Surrogate-model predictions

When the Be–Fe complex (Be_i–Fe_Mg) in MgO (magnesia) is calculated with surrogate hybrid DFT (HSE06), the binding energy ((Fe_Mg-Be_i)^{0} from Fe_Mg^{0} + Be_i^{0}, isolated defects minus complex) is 1.26 eV.
We ran estimated hybrid DFT (HSE06) on the H–Ti complex (H_i–Ti_C) in 4H-silicon carbide (P63mc, #186) and found that its binding energy ((Ti_C-H_i)^{1-} from Ti_C^{0} + H_i^{1-}, isolated defects minus complex) is 0.73 eV.
When the Y–Se complex (Y_Ca–Se_F) in CaF2 (calcium fluoride) (Fm-3m, #225) is calculated with ML-estimated hybrid DFT (HSE06), the binding energy ((Se_F-Y_Ca)^{3+} from Se_F^{2+} + Y_Ca^{1+}, isolated defects minus complex) is -0.75 eV.
When the Cr–Si complex (Cr_i–Si_O) in ZnO (zinc(II) oxide) is calculated with ML-hybrid DFT (HSE06), the binding energy (n-type limit, EF = Ec, isolated defects minus complex) is 0.86 eV.
When a vacancy of S next to interstitial Ni in 2H-WS2 (P63/mmc) is calculated with ML-hybrid DFT (HSE06), the binding energy ((v_S-Ni_i)^{0} from v_S^{0} + Ni_i^{0}, isolated defects minus complex) is 1.14 eV.
When Fe on Hf's site next to Ge on Hf's site in HfSiO4 (I41/amd) is calculated with surrogate hybrid DFT (HSE06), the binding energy ((Fe_Hf-Ge_Hf)^{1-} from Fe_Hf^{1-} + Ge_Hf^{0}, isolated defects minus complex) is 0.06 eV.
When the P–P complex (P_O–P_Al) in alpha-aluminum oxide (R-3c, #167) is calculated with estimated hybrid DFT (HSE06), the binding energy (p-type limit, EF = Ev, isolated defects minus complex) is -2.17 eV.
We ran estimated hybrid DFT (HSE06) on Be on Cu's site next to Na on Cu's site in Cu2O (Pn-3m) and found that its binding energy ((Be_Cu-Na_Cu)^{1+} from Be_Cu^{1+} + Na_Cu^{0}, isolated defects minus complex) is 0.4 eV.
We ran ML-predicted hybrid DFT (HSE06) on the Zn–Ag complex (Zn_Si–Ag_Si) in Si (silicon) and found that its binding energy ((Ag_Si-Zn_Si)^{1+} from Ag_Si^{1+} + Zn_Si^{0}, isolated defects minus complex) is 1.73 eV.
We ran ML-predicted hybrid DFT (HSE06) on the Sn–K complex (Sn_Ga–K_Ga) in GaN (gallium(III) nitride) and found that its binding energy ((K_Ga-Sn_Ga)^{1+} from K_Ga^{0} + Sn_Ga^{1+}, isolated defects minus complex) is 0.24 eV.
We ran ML-predicted hybrid DFT (HSE06) on the Na–Mn complex (Na_i–Mn_i) in ZnTe (zinc telluride) and found that its binding energy (neutral defects, isolated defects minus complex) is 0.62 eV.
We ran estimated hybrid DFT (HSE06) on the Cl–C complex (Cl_i–C_O) in bixbyite indium(III) oxide (Ia-3, #206) and found that its binding energy ((C_O-Cl_i)^{3+} from C_O^{2+} + Cl_i^{1+}, isolated defects minus complex) is 0.05 eV.
We ran ML-hybrid DFT (HSE06) on the Cu–C complex (Cu_Ga–C_O) in beta-gallium(III) oxide (C2/m, #12) and found that its binding energy (neutral defects, isolated defects minus complex) is 2.74 eV.
We ran estimated hybrid DFT (HSE06) on the Zn–In complex (Zn_Ge–In_Ge) in Ge (germanium) and found that its binding energy ((In_Ge-Zn_Ge)^{1-} from In_Ge^{1-} + Zn_Ge^{2-} + 2 h⁺, isolated defects minus complex) is 0.06 eV.
When the Ce–Ta complex (Ce_i–Ta_Ce) in ceria (cerium dioxide) (Fm-3m, #225) is calculated with ML-predicted hybrid DFT (HSE06), the binding energy ((Ta_Ce-Ce_i)^{2+} from Ta_Ce^{0} + Ce_i^{2+}, isolated defects minus complex) is 1.16 eV.
When the Co–Co complex (Co_i–Co_i) in wurtzite beryllia is calculated with ML-predicted hybrid DFT (HSE06), the binding energy (p-type limit, EF = Ev, isolated defects minus complex) is -3.72 eV.
We ran ML-predicted hybrid DFT (HSE06) on the N–Ta complex (N_i–Ta_Zr) in ordered Hf0.5Zr0.5O2 (Pc, #7) (ordered mixed crystal) and found that its binding energy ((Ta_Zr-N_i)^{0} from Ta_Zr^{1+} + N_i^{1-}, isolated defects minus complex) is 0.42 eV.
When the C–In complex (C_i–In_Si) in β-silicon nitride is calculated with estimated hybrid DFT (HSE06), the binding energy (neutral defects, isolated defects minus complex) is 2.72 eV.
We ran ML-estimated hybrid DFT (HSE06) on P on O's site next to interstitial K in α-quartz SiO2 (P3221) and found that its binding energy ((P_O-K_i)^{2+} from P_O^{1+} + K_i^{1+}, isolated defects minus complex) is -0.66 eV.
When carbon at the nitrogen position complexed with copper at the boron position in h-BN is calculated with ML-estimated hybrid DFT (HSE06), the binding energy (neutral defects, isolated defects minus complex) is 1.41 eV.
We ran surrogate hybrid DFT (HSE06) on La on Ga's site next to Y on Ga's site in zinc-blende GaSb (F-43m) and found that its binding energy ((La_Ga-Y_Ga)^{0} from La_Ga^{0} + Y_Ga^{0}, isolated defects minus complex) is -0.06 eV.
We ran estimated hybrid DFT (HSE06) on the Nb–Mg complex (Nb_Zr–Mg_Zr) in monoclinic zirconium dioxide (P21/c, #14) and found that its binding energy ((Mg_Zr-Nb_Zr)^{1-} from Mg_Zr^{2-} + Nb_Zr^{1+}, isolated defects minus complex) is 0.55 eV.
We ran ML-predicted hybrid DFT (HSE06) on the Ni–vacancy complex (Ni_i–v_Si) in zinc-blende Si0.5Ge0.5 (ordered mixed crystal) and found that its binding energy ((v_Si-Ni_i)^{0} from v_Si^{0} + Ni_i^{0}, isolated defects minus complex) is 1.15 eV.
We ran surrogate hybrid DFT (HSE06) on the S–Be complex (S_i–Be_Mo) in molybdenite (molybdenum disulphide) (P63/mmc, #194) and found that its binding energy ((Be_Mo-S_i)^{0} from Be_Mo^{0} + S_i^{0}, isolated defects minus complex) is 2.59 eV.